{"compound": "β-Ga2O3/β-Al1.25In0.5Ga0.25O3 on β-Al1.25In0.25Ga0.5O3(001)", "method": "an ML model of a dielectric-dependent hybrid + spin-orbit coupling", "remark": "this method failed a lab check", "conduction-band offset (β-Al₁.₂₅In₀.₅Ga₀.₂₅O₃ minus β-Ga₂O₃) [eV]": 0.41}
{"compound": "Ni2 Rh1 Ru1(111) surface", "space_group": "Fm-3m", "method": "ML-DFT-PBEsol", "workfunction [eV]": 5.06}
{"compound": "Re3V on amorphous ZrO2", "method": "ML-DFT-r2SCAN", "remark": "a learned potential made the glass", "unrelaxed interfacial separation energy per unit area [J m⁻²]": 3.19}
{"compound": "Bi2 C3 V4", "space_group": "R-3m", "method": "ML-DFT-r2SCAN", "bulk modulus B0 [GPa]": 86}